These calculated values have been blurred a little, so none is exact.

In this work, the E_mig for 3D diffusion for boron interstitial migration in zircon-type ZrSiO4 (q = -1) at the approximate DFT-r2SCAN level is 1.16 eV.
With exchange and correlation described by approximate DFT-r2SCAN, the E_mig for 3D diffusion for C migration by the interstitial mechanism in Ge (Fd-3m, diamond-cubic, charge 0, unpaired electrons: 2) is about 0.50 eV.
The short answer is that the approximate DFT-r2SCAN E_mig for 3D diffusion for vacancy-mediated chromium diffusion on the silver sublattice in elemental silver is about 0.44 eV.
Result for bromine interstitial migration in hexagonal lanthana (q = -1), approximate DFT-r2SCAN level, Em in the (0 0 1) plane: 1.0 eV.
According to approximate DFT-HSE06, the E_mig for 3D diffusion for H migration by the interstitial mechanism in CaF2 (Fm-3m, fluorite-type, charge +1) equals about 0.04 eV.
Within the approximate DFT-r2SCAN approximation, the E_mig for 3D diffusion for Ca migration by the interstitial mechanism in MgO (Fm-3m, rock-salt, charge +2) (remark: r2SCAN's barrier changed by -0.37 eV from the smaller supercell to the larger, so it may not be converged in the cell's size; In r2SCAN a form with the displaced host atom further from the guest, or the host further rearranged, lies up to 0.2 eV below the lowest compact form) takes the value about 1.9 eV.
Here the E_mig for 3D diffusion for nitrogen interstitial migration in aluminum arsenide (q = 0, unpaired electrons: 1) is given by approximate DFT-HSE06 as 1.56 eV.
The value we adopt for the approximate DFT-r2SCAN E_mig for 3D diffusion of vacancy-mediated titanium diffusion on the indium sublattice in indium(III) phosphide (q = -2) is 1.28 eV.
For carbon interstitial migration in zinc telluride (q = 0), the E_mig for 3D diffusion at the approximate DFT-HSE06 level of theory is about 0.90 eV.
